Surrogate-model predictions for real and hypothetical materials

ML-r²SCAN with HSE06 band edges gives a Ru₂Si/GaN(0001̄) Schottky junction (remark: this method failed a lab check) an n-type SBH of 0.78 eV.
ML-r²SCAN with HSE06 band edges predicts that a VNi₃/GaAs(001) Schottky junction (remark: this method failed a lab check) has an n-type SBH of 0.68 eV.
ML-r²SCAN with HSE06 band edges predicts that an IrGa/H-terminated diamond(111) Schottky junction (remark: this method failed a lab check) has an n-type SBH of 4.78 eV.
ML-r²SCAN with HSE06 band edges predicts that a ZrVSi/Si(111) Schottky junction (remark: this method failed a lab check) has an n-type SBH of 0.35 eV.
ML-r²SCAN with HSE06 band edges gives a Ti₃Pd₅/GaN(101̄0) Schottky junction (remark: this method failed a lab check) an n-type SBH of 0.59 eV.
ML-r²SCAN with HSE06 band edges gives a WB/diamond(001) Schottky junction (remark: this method failed a lab check) an n-type SBH of 4.55 eV.
ML-r²SCAN with HSE06 band edges gives a Cu₂Sb/AlGaN₂(0001) Schottky junction (remark: this method failed a lab check) an n-type SBH of 1.58 eV.
ML-r²SCAN with HSE06 band edges predicts that ZrC on 4H-SiC(000-1) (remark: this method failed a lab check) has an n-type SBH of 1.77 eV.
ML-r²SCAN with HSE06 band edges predicts that a TaPd₂/InP(001) Schottky junction (remark: this method failed a lab check) has an n-type SBH of 0.39 eV.
ML-r²SCAN with HSE06 band edges gives a ScAs/4H-SiC(0001̄) Schottky junction (remark: this method failed a lab check) an n-type SBH of 2.25 eV.
ML-r²SCAN with HSE06 band edges predicts that an YPt₂/6H-SiC(0001) Schottky junction (remark: this method failed a lab check) has an n-type SBH of 1.42 eV.
ML-r²SCAN with HSE06 band edges gives V3Pt on AlGaN2(0001) (remark: this method failed a lab check) an n-type SBH of 0.91 eV.
ML-r²SCAN with HSE06 band edges gives a Ni₂Ge/diamond(001) Schottky junction (remark: this method failed a lab check) an n-type SBH of 4.48 eV.
ML-r²SCAN with HSE06 band edges predicts that a VRh/GaN(101̄0) Schottky junction (remark: this method failed a lab check) has an n-type SBH of 0.78 eV.
ML-r²SCAN with HSE06 band edges gives a CoSi₂/H-terminated diamond(001) Schottky junction (remark: this method failed a lab check) an n-type SBH of 4.91 eV.
ML-r²SCAN with HSE06 band edges gives a Zr₂Rh/CdS(0001) Schottky junction (remark: this method failed a lab check) an n-type SBH of -0.38 eV.